Machine-learning estimates, not calculations

At the ML-predicted HSE06 level, boron on the hafnium site paired with an extra, interstitial copper atom in Hf0.5Zr0.5O2 in hafnia's polar orthorhombic form, with Hf and Zr in alternate (001) planes shows a binding energy (positive if they attract) (B_Hf(0) + Cu_i(+2) → B_Hf–Cu_i(+2)) of 1.66 eV.

At the surrogate HSE06 level, the first-neighbour pair formed by a single Mo atom replacing Al and the V_N defect in wurtzite AlN shows a fixed-charge binding energy (q = -1) of 3.1 eV.

At the ML-HSE06 level, Nb at a Si site beside Lu substituting for Si in alpha-quartz SiO2 (space group P3221) (remark: shallow levels aren't counted) shows a +2/+1 charge-state transition energy above the VBM of 0.18 eV.

At the ML-HSE06 level, Cu on Ga's site next to F on N's site in wurtzite GaN shows a fixed-charge binding energy for Cu_Ga(-2) + F_N(+2) → Cu_Ga–F_N(0) of 2.79 eV.

According to ML-estimated HSE06, a nearest-neighbor pair of an extra, interstitial O atom and a Mg_In substitution in bixbyite In2O3 (space group Ia-3) has a binding energy with the Fermi level at mid-gap of 0.86 eV.

According to ML-predicted HSE06, a nearest-neighbor pair of an extra, interstitial chlorine atom and an extra, interstitial chlorine atom in 4H-SiC has a binding energy (positive if they attract) (Fermi level at mid-gap) of 0.39 eV.

According to ML-estimated r2SCAN, Se atom at an interstitial site, q = +2 in crystalline InGaZnO4, with Ga and Zn ordered in rows has an energy barrier for diffusion (excluding formation) of 1.2 eV.

According to surrogate HSE06, the nearest-neighbour configuration of one Ca atom in place of a host Hf atom and an extra N atom between lattice sites in monoclinic HfO2 (space group P21/c) (remark: shallow levels aren't counted) has a ε(+3/+1) referenced to the valence band edge of 0.55 eV.

At the ML-HSE06 level, the nearest-neighbour configuration of the Be-on-Zr substitution and the Sn-on-Zr substitution in monoclinic ZrO2 (space group P21/c) shows a binding energy, neutral complex from neutral partners of 0.43 eV.

According to ML-estimated HSE06, a complex of a W_Ga substitution and an extra, interstitial Ni atom in zinc-blende GaAs (space group F-43m) has a binding energy associated with W_Ga(+2) + Ni_i(0) → W_Ga–Ni_i(+2) of 0.15 eV.

At the ML-DFT-HSE06 level, the complex formed by vanadium in an interstitial position and Ge on a lattice site in diamond cubic elemental silicon (remark: shallow levels aren't counted) shows a (+/0) CTL above the VBM of 1.01 eV.

At the ML-HSE06 hybrid DFT level, interstitial F next to interstitial vanadium (V, which isn't a vacancy) in tetragonal SrTiO3 (space group I4/mcm) (remark: shallow levels aren't counted) shows a transition level ε(3+/2+) measured from the VBM of 0.57 eV.

At the ML-estimated HSE06 level, the B_N-Ge_B pair in bulk hexagonal BN (remark: shallow levels aren't counted) shows a thermodynamic 0/-1 level above the valence band of 3.13 eV.

According to ML-HSE06, the Ga_P-F_i pair in zinc-blende InP (space group F-43m) (remark: shallow levels aren't counted) has a transition level above valence band (0/-1) of 0.84 eV.

At the ML-estimated HSE06 level, arsenic migration by the vacancy mechanism in ZrSiO4 (space group I41/amd) (zircon-type, on O's site, paired with a vacancy of O, charge +1) shows a migration barrier of 2.73 eV.

At the ML-HSE06 level, an extra Na atom between lattice sites adjacent to substitutional Cu on the Be site in wurtzite BeO (space group P63mc) shows a binding energy when E_F lies at the valence band's top of -0.41 eV.